Machine-learning estimates, not calculations

1. Ge (Fd-3m), Ru migration by the interstitial mechanism, diamond-cubic, charge +4: surrogate HSE06 hybrid DFT migration barrier 1.3 eV
2. rutile GeO₂ (P4₂/mnm, No. 136), diffusion of oxygen-site carbon via oxygen vacancies, q = +2: ML-predicted r2SCAN meta-GGA migration barrier 2.4 eV